# Properties predicted by machine learning for real and hypothetical materials

We ran ML-r²SCAN on BaYCuGaO5 [Cm] and found that its mh* along c is 0.92 m_0.

We ran ML-r²SCAN on La3NbO7 [P-1] and found that its Fröhlich coupling constant α for electrons is 4.9.

When CuSiSe3 [P2_1/m] is calculated with ML-r2SCAN+rVV10, the vF,rms is 3.98 ×10⁵ m/s.

We ran ML-r²SCAN on Pd3PtAg3 [C2/m] and found that its minimum plasma frequency is 3.62 eV.